Machine-learning estimates, not calculations

At the ML-estimated r2SCAN+rVV10 level, Ni (100) (Fm-3m) on an InSe (0001) (P-6m2) substrate (remark: this method failed a lab check: work of separation) shows a work of separation per unit area of 1.31 J/m2.
At the ML-estimated r2SCAN+rVV10 level, NbB₂ (10-11) (P6/mmm) on an IrO₂ (110) (P4₂/mnm) substrate shows a work of separation per unit area of 3.02 J/m2.
At the ML-estimated r2SCAN+rVV10 level, the Tl (0001)/SiC (10−10) (4H type) interface (remark: this method failed its lab check) shows an interface separation energy of 1.56 J/m2.
According to ML-estimated r2SCAN+rVV10, Li (100) (Im-3m) on a MoO₂ (010) (P2₁/c) substrate has a work of separation per unit area of 2.15 J/m2.